Estimates, from a fitted model

# ML-estimated thermal conductivity [W/(cm K)]; ML-estimated heat of formation [eV per atom]; ML-estimated volume per atom [Å³/atom]; ML-estimated fusion temperature [kelvin]
CuP2H8Cl4 is 0.015 -0.48 13.96 385
Pb0.9Ba0.1Se is 0.009 -0.64 29.4 1313
AuLaSeS is 0.010 -1.48 24.3 1467
Ba2.59Ce0.001F0.41 is 0.032 -0.76 57.1 911
Mg2Pr4Sb5 is 0.028 -1.09 29.7 1643
YLa3TeO8 is 0.013 -3.23 15.73 2044
BeGeAs2 is 0.37 -0.21 19.59 1392
Cu3NbS3.89Se0.11 is 0.037 -0.71 20.4 1412
Ge0.8Si0.2O2 is 0.064 -2.20 12.73 1337
GdFe4As12 is 0.033 -0.38 16.81 1372
Mg0.94Hg0.06Se3 is 0.012 -0.67 24.8 908
Rb0.01Na0.99F is 0.13 -2.99 12.64 1236
Zn7SiP6 is 0.033 -0.38 18.18 1414
RbYNb2O7 is 0.013 -3.07 14.74 1745
NiNb2S6 is 0.072 -0.92 18.46 1408
Bi5Ag2KS9 is 0.0055 -0.41 25.1 1002
Cu3NbS3.91Se0.09 is 0.038 -0.71 20.4 1414
Ag8GeO6 is 0.010 -0.51 15.07 1064
BeRb4F6 is 0.010 -3.16 18.65 933
ScCs9Te6 is 0.0050 -1.27 49.4 1032
Pr2Ge2O7 is 0.022 -2.89 13.55 1709
HfSr4N4 is 0.022 -1.13 19.50 1747
Zr0.87Ti0.13CoSb is 0.11 -0.77 18.41 1862
NaSb0.8Ga0.2Te2 is 0.0050 -0.53 31.1 820
TlSbSeS is 0.0079 -0.33 27.4 749
NaYbW2O8 is 0.033 -2.73 12.25 1728
SmTa2P12Os4Ru2 is 0.041 -0.68 15.15 1836
RuGe2 is 0.061 -0.27 15.29 1514
Sc0.95Yb0.05PrSe3 is 0.011 -2.06 24.6 1729
ordered Al1.25In0.75O3 is 0.09 -2.85 10.36 2178
Nb0.9Hf0.1As is 0.054 -0.76 17.50 2081
SrBrCl is 0.011 -2.71 28.6 1027